Machine-learning estimates, not calculations

At the ML-predicted HSE06 level, Cu on Ga's site next to Ge on Ga's site in α-GaN shows an energy gain upon Cu_Ga(-2) + Ge_Ga(+1) → Cu_Ga–Ge_Ga(-1) of 0.95 eV. At the estimated HSE06 level, a complex of Li substituting for Ga and Lu on the Ga site in β-Ga2O3 in C2/m (remark: shallow levels aren't counted) shows a transition level above valence band (+1/0) of 0.98 eV. At the ML-estimated HSE06 level, Y on Ca's site next to interstitial H in cubic CaF2 (remark: shallow levels aren't counted) shows a depth of the +2/0 level below the CBM of 4.12 eV. At the ML-HSE06 level, In on Ge's site next to interstitial Cu in SiGe, ordered as zinc blende (the real alloy is random) shows an association energy for In_Ge(-1) + Cu_i(+1) → In_Ge–Cu_i(0) of 0.51 eV. At the ML-HSE06 level, Sn replacing a Si atom beside Ga substituting for Si in alpha-quartz SiO2 in P3221 shows a binding energy evaluated at the conduction band's bottom of -1.11 eV. According to surrogate r2SCAN, interstitially diffusing Sr carrying total charge +2 in GeO2 in P3121 (α-quartz) has a migration enthalpy of 0.38 eV. At the ML-estimated HSE06 level, substitutional vanadium adjacent to substitutional Au in Ge (remark: shallow levels aren't counted) shows a charge-state transition level (-1/-2) referenced to the VBM of 0.53 eV. At the ML-predicted r2SCAN level, diffusing Fe interstitials [+3] in wurtzite AlN shows a migration barrier of 2.09 eV.